Estimated by a model fitted to DFT

According to ML-predicted r²SCAN+rVV10, C15 YNi2(110) covered by cubic Sr3SnO(110) has an interface separation energy of 1.98 J/m^2.

According to ML-predicted r²SCAN+rVV10, P4/mbm Ta3B2(110) on I4/mmm In(101) has an interface separation energy of 3.08 J/m^2.